# ML estimates for materials that may not exist (not simulated directly)

[ML-r2SCAN] monoclinic MnO6PdY2 [No. 14]: G = 72 GPa
[ML-r2SCAN] tetragonal BeGe10Mg4O25 [No. 81] (remark: without LO-TO splitting): top zone-centre optical mode = 936 cm^-1